These calculated values have been blurred a little, so none is exact

approximate DFT-HSE06 run on zinc-blende CdTe in F-43m, Cl on Te's site next to a vacancy of Te (remark: the host may rearrange around Cl_Te–v_Te(+1)) finished: E_bind (positive means attraction) for neutral defects = 0.17 eV
approximate DFT-HSE06 run on m-hafnium dioxide, Al–Zr complex (Al_Hf–Zr_Hf) finished: E_bind (positive means attraction) for Al_Hf^{-1} + Zr_Hf^{0} → (Al_Hf–Zr_Hf)^{-1} = 0.23 eV
approximate DFT-HSE06 run on 4H-SiC in P63mc, S on C's site next to Si on C's site finished: E_bind (positive means attraction) for neutral defects = -0.2 eV
approximate DFT-HSE06 run on wurtzite gallium mononitride, Fe–vacancy complex (Fe_Ga–Vac_N) finished: E_bind (positive means attraction) for Fe_Ga^{-1} + Vac_N^{+1} → (Fe_Ga–Vac_N)^{0} = 1.09 eV
approximate DFT-HSE06 run on diamond-cubic germanium, Ga–Sb complex (Ga_Ge–Sb_Ge) finished: E_bind (positive means attraction) for Fermi level at the conduction band minimum = 0.42 eV
approximate DFT-HSE06 run on rhombohedral LaAlO3 in R-3c, Ca on La's site next to Ca on La's site finished: E_bind (positive means attraction) for Ca_La^{-1} + Ca_La^{0} → (Ca_La–Ca_La)^{-1} = 0.26 eV
approximate DFT-HSE06 run on rutile germanium oxide in No. 136, N–Si complex (N_O–Si_Ge) finished: E_bind (positive means attraction) for Fermi level in the middle of the gap = 0.13 eV
approximate DFT-HSE06 run on beta-trisilicon tetranitride, Mg–O complex (Mg_Si–O_N) finished: E_bind (positive means attraction) for Mg_Si^{-2} + O_N^{+1} → (Mg_Si–O_N)^{-1} = 2.4 eV
approximate DFT-HSE06 run on zircon-type ZrSiO4, vacancy–H complex (Vac_Si–H_i) (remark: v_Si can rearrange into a lower defect) finished: E_bind (positive means attraction) for Vac_Si^{-4} + H_i^{+1} → (Vac_Si–H_i)^{-3} = 3.74 eV
approximate DFT-HSE06 run on alpha-quartz silicon(IV) oxide in No. 154, N–Sn complex (N_O–Sn_Si) finished: E_bind (positive means attraction) for Fermi level at the conduction band minimum = -1.42 eV
approximate DFT-HSE06 run on alpha-aluminium oxide, C–Zr complex (C_O–Zr_Al) finished: E_bind (positive means attraction) for C_O^{+2} + Zr_Al^{+1} → (C_O–Zr_Al)^{+3} = -0.21 eV
approximate DFT-HSE06 run on cubic diamond (carbon), Mg–C complex (Mg_C–C_i) finished: E_bind (positive means attraction) for Mg_C^{-1} + C_i^{0} → (Mg_C–C_i)^{-1} = 3.93 eV
approximate DFT-HSE06 run on wurtzite BeO in P63mc, F on O's site next to a vacancy of O finished: E_bind (positive means attraction) for F_O^{+1} + Vac_O^{+2} → (F_O–Vac_O)^{+3} = -1.18 eV
approximate DFT-HSE06 run on boron nitride in No. 216, Mg–Si complex (Mg_B–Si_B) finished: E_bind (positive means attraction) for Fermi level at the valence band maximum = -0.35 eV
approximate DFT-HSE06 run on baddeleyite (zirconium oxide), Al–Sr complex (Al_Zr–Sr_Zr) finished: E_bind (positive means attraction) for Fermi level in the middle of the gap = 0.26 eV
approximate DFT-HSE06 run on diamond cubic elemental silicon in No. 227, Au–Sn complex (Au_Si–Sn_Si) finished: E_bind (positive means attraction) for neutral defects = 0.09 eV
approximate DFT-HSE06 run on zircon-type hafnium(IV) silicate, B–N complex (B_Si–N_O) finished: E_bind (positive means attraction) for B_Si^{-1} + N_O^{-1} → (B_Si–N_O)^{-2} = -0.18 eV
approximate DFT-HSE06 run on CuAu-I ordered In0.5Ga0.5As in No. 115, C–Zn complex (C_As–Zn_Ga), alloy with ordered site occupancy finished: E_bind (positive means attraction) for Fermi level at the valence band maximum = -0.14 eV
approximate DFT-HSE06 run on beta-gallia, Zr–O complex (Zr_Ga–O_i) finished: E_bind (positive means attraction) for neutral defects = 1.79 eV
approximate DFT-HSE06 run on wurtzite zinc monoxide in No. 186, Mg–H complex (Mg_Zn–H_i) finished: E_bind (positive means attraction) for neutral defects = 0.19 eV
approximate DFT-HSE06 run on wurtzite AlN in P63mc, Be on Al's site next to Be on Al's site finished: E_bind (positive means attraction) for Be_Al^{-1} + Be_Al^{-1} → (Be_Al–Be_Al)^{-2} = -0.53 eV
approximate DFT-HSE06 run on zinc-blende indium monophosphide in No. 216, Cd–vacancy complex (Cd_In–Vac_P) finished: E_bind (positive means attraction) for Cd_In^{-1} + Vac_P^{+3} → (Cd_In–Vac_P)^{+2} = 1.04 eV
approximate DFT-HSE06 run on sinoite (disilicon dinitride oxide), Al–vacancy complex (Al_Si–Vac_N) (remark: Al_Si–v_N can rearrange into a lower defect; v_N can rearrange into a lower defect) finished: E_bind (positive means attraction) for Al_Si^{-1} + Vac_N^{+1} → (Al_Si–Vac_N)^{0} = 1.77 eV
approximate DFT-HSE06 run on bixbyite indium sesquioxide in No. 206, N–Zn complex (N_O–Zn_In) finished: E_bind (positive means attraction) for N_O^{+4} + Zn_In^{0} → (N_O–Zn_In)^{+4} = 2.91 eV